Values estimated by a neural network for materials that may not exist (not first-principles results)

With ML-r²SCAN, we obtain for a PdGe contact to 4H-SiC (0001) a γ_int of 1.59 J m-2.
With ML-r²SCAN, we obtain for NbNi3 on InAlAs2(001) a γ_int of 0.92 J m-2.
Calculations on a Pt3Te4 contact to β-Ga2O3 (001) with ML-r²SCAN yield a γ_int of 1.48 J m-2.
Calculations on Re3B on Si(001) with ML-r²SCAN yield a γ_int of 1.51 J m-2.
With ML-r²SCAN, we obtain for a MoAl5 contact to GaN (10-10) a γ_int of 0.53 J m-2.
Calculations on a CuAl contact to O-terminated diamond (001) with ML-r²SCAN yield a γ_int of -3.96 J m-2.
Calculations on MgPd on GaSb(001) with ML-r²SCAN yield a γ_int of 0.47 J m-2.
With ML-r²SCAN, we obtain for a Ca2In contact to Ga2AsSb (001) a γ_int of -1.16 J m-2.
With ML-r²SCAN, we obtain for a TiPt3 contact to AlAs (001) a γ_int of 0.42 J m-2.
With ML-r²SCAN, we obtain for a Ni5Pt3 contact to c-BN (001) a γ_int of 4.08 J m-2.
Calculations on MgCu2 on ZnTe(001) with ML-r²SCAN yield a γ_int of 0.30 J m-2.
With ML-r²SCAN, we obtain for Cu3Se2 on GaSb(001) a γ_int of 0.18 J m-2.
With ML-r²SCAN, we obtain for a Lu3Si5 contact to CdSe (000-1) a γ_int of -0.85 J m-2.
Calculations on a NbO contact to H-terminated diamond (111) with ML-r²SCAN yield a γ_int of -0.98 J m-2.
Calculations on a NiGa contact to 4H-SiC (000-1) with ML-r²SCAN yield a γ_int of 1.62 J m-2.
Calculations on PdAs2 on 3C-SiC(001) with ML-r²SCAN yield a γ_int of 1.47 J m-2.
Calculations on a Sc contact to GaN (10-10) with ML-r²SCAN yield a γ_int of -4.48 J m-2.
Calculations on a Cr3Ga contact to InP (001) with ML-r²SCAN yield a γ_int of 1.14 J m-2.
With ML-r²SCAN, we obtain for a TiNiGa contact to diamond (001) a γ_int of 3.70 J m-2.
With ML-r²SCAN, we obtain for IrGe on diamond(110) a γ_int of 4.00 J m-2.
With ML-r²SCAN, we obtain for a CaPb3 contact to β-Ga2O3 (-201) a γ_int of -1.46 J m-2.
With ML-r²SCAN, we obtain for a La3Sn7 contact to diamond (001) a γ_int of 4.09 J m-2.
With ML-r²SCAN, we obtain for a Nb3Ga2 contact to AlSb (001) a γ_int of 1.09 J m-2.
With ML-r²SCAN, we obtain for a Hf5Ge3 contact to AlGaN2 (0001) a γ_int of 0.69 J m-2.